Approximate values from a learned model for materials that may not exist (not simulated directly):

Si2Te3 (P-31c) by ML-HSE => estimated bandgap energy 1.66 eV